Machine-learning estimates, not calculations

ML-r2SCAN+rVV10 predicts that Fm-3m HoAs(100) on C2/m Pt3Si(110) has a work of separation W_sep of 2.2 J/m2.

ML-r2SCAN+rVV10 gives the RuB2 (210)/Cu (111) interface (remark: this method has passed no lab check, and failed one on pairs that react) a work of separation W_sep of 3 J/m2.

ML-r2SCAN+rVV10 gives the fcc Pt (111)/trigonal Li2ZrF6 (10-10) interface (remark: this method failed a lab check: work of separation) a work of separation W_sep of 0.4 J/m2.

ML-r2SCAN+rVV10 gives the bcc Li (110)/hcp Os (0001) interface a work of separation W_sep of 2.9 J/m2.

ML-r2SCAN+rVV10 predicts that the tetragonal TiGa3 (001)/orthorhombic BaMgF4 (010) interface (remark: this method failed a lab check: work of separation) has a work of separation W_sep of 0.5 J/m2.

ML-r2SCAN+rVV10 predicts that Ce(001) on TiO2-ended SrTiO3(001) (cubic perovskite structure) (remark: this method failed a lab check: a work of adhesion's change between two substrates) has a work of separation W_sep of 2.5 J/m2.

ML-r2SCAN+rVV10 predicts that the hexagonal AuSn (10-10)/β′-NbRu (101) interface has a work of separation W_sep of 2.7 J/m2.

ML-r2SCAN+rVV10 predicts that the cubic ZrRh3 (100)/cubic ZnFe2O4 (100) interface (remark: this method failed a lab check: work of separation) has a work of separation W_sep of 3 J/m2.

ML-r2SCAN+rVV10 gives the tetragonal Sr2Nb5O9 (001)/fcc Pt (111) interface a work of separation W_sep of 2.5 J/m2.

ML-r2SCAN+rVV10 gives the monoclinic NbSb2 (10-1)/cubic ScPt3 (111) interface a work of separation W_sep of 2.3 J/m2.

ML-r2SCAN+rVV10 predicts that P6/mmm MgB2(10-11) on F-43m BN(110) (remark: this method failed a lab check: work of separation) has a work of separation W_sep of 1.1 J/m2.

ML-r2SCAN+rVV10 predicts that the hexagonal Ru2B3 (10-10)/chalcopyrite ZnSnSb2 (110) interface (remark: this method failed a lab check: work of separation) has a work of separation W_sep of 1.9 J/m2.

ML-r2SCAN+rVV10 predicts that the cubic NbN (100)/orthorhombic PtGeSe (010) interface (remark: this method failed a lab check: work of separation) has a work of separation W_sep of 1.6 J/m2.

ML-r2SCAN+rVV10 gives the Chevrel-phase Mo3Te4 (01-12)/monoclinic Nb2Se3 (10-1) interface a work of separation W_sep of 0.5 J/m2.

ML-r2SCAN+rVV10 gives the rhombohedral Y2C (10-14)/hexagonal LaZn5 (10-10) interface a work of separation W_sep of 2.2 J/m2.

ML-r2SCAN+rVV10 gives the BeAl2O4 (100)/Mg (0001) interface (remark: this method failed a lab check: a work of adhesion's change between two substrates) a work of separation W_sep of 1.7 J/m2.